ML estimates for possibly hypothetical materials

Calculations on calcium metaantimonate (CaSb2O6) in No. 136 with ML-r2SCAN+U yield an effective mass of a hole (m*h) of 2.21 m₀.
With ML-r2SCAN with HSE06 band edges, we obtain for a rhodium vacancy (VRh) in RhYO3 in No. 62 (in the growth limit that most favours this defect) (remark: further charges may be stable) a formation energy with the Fermi level at midgap of 1.19 eV.
Calculations on CdPb7W2O15 in Cm with ML-hybrid DFT (HSE06) yield an electronic dielectric constant of 5.18.
With ML-r2SCAN+rVV10, we obtain for a-As–Sb–S (14 at.% As, 47 at.% Sb and 39 at.% S) (remark: a learned potential made the glass) a ρ of 4.72 g/cm^3.
Calculations on Ge3Sb2O9 in No. 1 with ML-r2SCAN+U yield a conduction-band effective mass of 1.27 m₀.
Calculations on PdOS(100) surface in No. 29 with ML-r2SCAN+rVV10 yield an ionisation energy of 5.47 eV.
Calculations on crystalline Re3Ru on amorphous Al2O3 with ML-DFT (r2SCAN) (remark: a learned potential made the glass; this method failed a lab check) yield an effective work function of the metal on the dielectric of 4.70 eV.
With ML-DFT (r2SCAN), we obtain for Au3K3P2 in No. 166 an average lattice thermal conductivity κL at 300 K without isotope scattering (Boltzmann transport equation, r2SCAN) of 0.68 W/(m K).
With ML-r2SCAN+rVV10, we obtain for amorphous Ge4In4Al80Se12 (remark: a learned potential made the glass) a ρ of 3.63 g/cm^3.
With ML-DFT (r2SCAN), we obtain for Fe–Nb–B metallic glass (73 at.% Fe, 10 at.% Nb and 17 at.% B) (remark: a learned potential made the glass) a ΔE_form of 0.05 eV/atom.
Calculations on amorphous Y54Al29B17 oxide with ML-DFT (r2SCAN) (remark: a learned potential made the glass) yield a static relative permittivity εr of 13.4.
With ML-DFT (r2SCAN), we obtain for the (0001) surface of Ba7SbAs17P7 in P-6m2 a surface energy of 0.34 J/m².
With ML-hybrid DFT (HSE06), we obtain for iodine substituting for selenium (ISe) in TeSe5 in No. 5 (remark: further charges may be stable) an ε(+/0) − Ev of 0.88 eV.
Calculations on aluminum substituting for silicon (AlSi) in BeSiAs2 in No. 122 (in the growth limit that most favours this defect) with ML-r2SCAN with HSE06 band edges (remark: further charges may be stable) yield a formation energy with the Fermi level at midgap of -0.10 eV.
Calculations on Ta3B4 on InGaP2(001) with ML-DFT (r2SCAN) yield an energy per unit interface area of 1.35 J/m².
Calculations on Pt on In's site in BaIn2Se4 in Fddd with ML-DD-RSH-CAM (remark: further charges may be stable) yield an ε(0/-) − Ev of 1.75 eV.
Calculations on Gd2Bi4O9 in No. 165 with ML-DFT (r2SCAN) yield a predicted electronic band gap of 2.44 eV.
With ML-DFT (r2SCAN), we obtain for Ti4Si2SnGeSe4 in No. 63 a formation energy per atom of -0.88 eV/atom.
Calculations on Hg3ZnSe3O(010) surface in No. 1 with ML-DFT (r2SCAN) yield a surface energy of 0.19 J/m².
With ML-r2SCAN+rVV10, we obtain for Sc3Sb4As in No. 225 an αV/3 at 300 K of 13.5 ×10⁻⁶ K⁻¹.
Calculations on V3AlMg2Ag2O12 in No. 9 with ML-hybrid DFT (HSE06) yield a predicted electronic band gap of 3.71 eV.
With ML-hybrid DFT (HSE06), we obtain for MnNa2Cl5 in No. 63 an electronic dielectric constant of 2.85.
Calculations on a neutral Bi vacancy in Zr2InBi in P63/mmc (Bi-rich) with ML-DFT (r2SCAN) yield an energy of formation of 3.41 eV.
Calculations on a-NbAsSe (atomic ratio Nb:As:Se = 10:20:70) with ML-r2SCAN with HSE06's shift (remark: a learned potential made the glass; this method failed a lab check) yield a predicted Tauc optical gap of 1.42 eV.
Calculations on gold substituting for barium (AuBa) in SnBa2As4Se10 in No. 135 (in the growth limit that most favours this defect) with ML-r2SCAN+rVV10 with HSE06 band edges (remark: further charges may be stable) yield a formation energy with the Fermi level at midgap of 0.88 eV.
Calculations on FeAuPdZr in No. 216 with ML-DFT (r2SCAN) yield a plasma energy of 3.66 eV.
Calculations on InCdAsS(11-20) surface in No. 160 (from the bulk band edges) with ML-hybrid DFT (HSE06) yield an ionisation energy of 5.47 eV.
With ML-r2SCAN+rVV10, we obtain for ZrRb2BaSe4 in No. 23 a bulk modulus of 23.1 GPa.
With ML-r2SCAN+rVV10, we obtain for SrICl in No. 12 an effective mass of a hole (m*h) of 1.66 m₀.
With ML-r2SCAN+rVV10, we obtain for BL AgInI4O12 (remark: this method failed a lab check) a work of adhesion (Wad) of 0.777 J/m².
With ML-DFT (r2SCAN), we obtain for a neutral cobalt vacancy (VCo) in Co6FeGa5Ge5 in No. 11 (μ_Co at the Co-rich limit) an energy of formation of 0.24 eV.
Calculations on CZTSe (Cu2ZnSnSe4) in No. 121 with ML-DFT (r2SCAN) yield an αV/3 at 300 K of 9.8 ×10⁻⁶ K⁻¹.